According to ML-r2SCAN, BaMgSn2Se6 (space group #189) has a r2SCAN electronic dielectric constant of 6.89.